Machine-learning estimates, not calculations

β-Si3N4 (P6_3/m), Sn on the Si site adjacent to a K interstitial defect by estimated hybrid DFT (HSE06) → binding energy (positive if they attract) (Fermi level at the conduction band's bottom) 0.23 eV
hafnon (HfSiO4), Ta on the Hf site adjacent to a Cl interstitial defect by ML-predicted hybrid DFT (HSE06) → binding energy (positive if they attract) (Ta_Hf(0) + Cl_i(-1) → Ta_Hf–Cl_i(-1)) 0.93 eV